formula & space group & case & method & result \\
\hline
Hf2SbSe & P-6m2 & (11-22) surface plane & ML-RPBE & adsorption energy of atomic chlorine at the GGA-RPBE level -2.36 eV \\
MoRhPt & I4mm & (114) surface plane & ML-r2SCAN meta-GGA & H adsorption energy (r2SCAN) -0.74 eV \\